Estimates, from a fitted model

Columns: ML-estimated a lattice parameter [ångströms]; ML-estimated enthalpy of formation from the elements [eV atom⁻¹]; ML-estimated bulk modulus [gigapascals]
P6122 Li2Sr2Ge2O7 is 7.44 -2.56 73
Rh3Cr2S2 (No. 166) is 6.66 -0.53 142
TbCu6Ge6 (No. 191) is 6.35 -0.22 111
Ga0.174In0.696Ag0.046Pd1.084 (No. 221) is 5.396 -0.60 128
TiMn0.06Co1.94Ge (No. 225) is 5.950 -0.58 193
Mn0.09Fe2Co0.91O4 (No. 227) is 8.54 -1.64 178
Fm-3m ZrGe is 5.442 -0.92 126
CsSn2Cl1.3Br3.7 (No. 140) is 8.31 -1.23 13.2